Surrogate-model predictions

{"formula": "P4/mbm Hf3Ge2(100) on Pm-3m K3AuO(100)", "xc": "surrogate r2SCAN+rVV10", "remark": "this method failed a lab check: work of separation", "work per unit area to separate the interface into two free surfaces [J m-2]": 1.1}
{"formula": "cubic PtAl (111)/antifluorite Rh2P (111)", "xc": "surrogate r2SCAN+rVV10", "work per unit area to separate the interface into two free surfaces [J m-2]": 3.4}
{"formula": "hexagonal Ru (0001)/CaCu5-type YCo5 (0001)", "xc": "surrogate r2SCAN+rVV10", "work per unit area to separate the interface into two free surfaces [J m-2]": 4.4}
{"formula": "tetragonal CoSn2 (110)/orthorhombic PdF4 (010)", "xc": "surrogate r2SCAN+rVV10", "remark": "this method failed a lab check: work of separation", "work per unit area to separate the interface into two free surfaces [J m-2]": 4.5}
{"formula": "cubic CsH (100)/trigonal ZrS2 (0001)", "xc": "surrogate r2SCAN+rVV10", "work per unit area to separate the interface into two free surfaces [J m-2]": 0.4}
{"formula": "bcc W (110)/trigonal SnSe2 (0001)", "xc": "surrogate r2SCAN+rVV10", "remark": "this method failed a lab check: work of separation", "work per unit area to separate the interface into two free surfaces [J m-2]": 3.1}
{"formula": "orthorhombic Bi2GeO5 (100)/cubic ZnS (111)B", "xc": "surrogate r2SCAN+rVV10", "work per unit area to separate the interface into two free surfaces [J m-2]": 0.9}
{"formula": "rhombohedral B (10-11)/half-Heusler NbFeSb (110)", "xc": "surrogate r2SCAN+rVV10", "work per unit area to separate the interface into two free surfaces [J m-2]": 3.2}